Cu8Pb2Ir [Immm] by ML-DFT-r2SCAN => interband ε2 (3 eV) 12.0
Fr2ZrAs2O6 [C2/m] by ML-DFT-r2SCAN => r2SCAN gap without the coupling 3.76 eV
amorphous tantalum yttrium silicon oxide (Ta<sub>0.68</sub>Y<sub>0.2</sub>Si<sub>0.12</sub>O<sub>2.24</sub>) by ML-r2SCAN with HSE06's shift (remark: a learned potential made the glass; this method failed a lab check) => refractive index at 633 nm 2.006
Ag<sub>2</sub>FeNb [I4/mmm, no. 139] by ML-DFT-r2SCAN => interband ε2 (1.5 eV) 29.4
Ru<sub>2</sub>NiCdBr<sub>10</sub> [C2/c, no. 15] by ML-r2SCAN+U => distance to the next conduction band of its spin 0.01 eV
CoAl<sub>2</sub>GeSi [C2/m, no. 12] by ML-DFT-r2SCAN => lead of parallel spins over the best other order -1 meV per magnetic atom
Hg<sub>8</sub>Sb<sub>3</sub> [R-3c, no. 167] by ML-DFT-r2SCAN => lowest plasma frequency 3.22 eV
Pd<sub>2</sub>Bi<sub>3</sub>Ag<sub>2</sub>Sc<sub>2</sub>Ca [C2/m, no. 12] by ML-DFT-r2SCAN => unscreened plasma energy of free electrons 2.57 eV
Ga<sub>4</sub>PdRu<sub>3</sub>Th<sub>2</sub> [P-4m2, no. 115] by ML-DFT-r2SCAN => highest plasma frequency 3.96 eV
PdLa<sub>2</sub>S<sub>3</sub> [Pnma, no. 62] by ML-DFT-r2SCAN => r2SCAN gap without the coupling 0.73 eV
Hg<sub>3</sub>AgSc<sub>4</sub>Pr [R-3, no. 148] by ML-DFT-r2SCAN => wavelength (dip in reflectance) 497 nm
hexagonal NbSi<sub>2</sub>(0001)/orthorhombic BaCl<sub>2</sub>(001) by ML-r2SCAN+rVV10 with HSE06 band edges (remark: this method failed a lab check) => hole barrier 4.18 eV
Pb<sub>2</sub>CaOBr<sub>8</sub> [P2/m, no. 10] by ML-r2SCAN+rVV10 => distance to the next valence band 0.026 eV
Al<sub>5</sub>Fe<sub>2</sub> [P6<sub>3</sub>/mmc, no. 194] by ML-DFT-r2SCAN => widest phonon gap 8 cm-1
C5H10N7NaO2 [P-1] by ML-GW (G0W0 from r2SCAN) => estimated least direct gap 8.15 eV
ZnY<sub>2</sub>Zr [P4/mmm, no. 123] by ML-DFT-r2SCAN => cohesive energy 3.95 eV/atom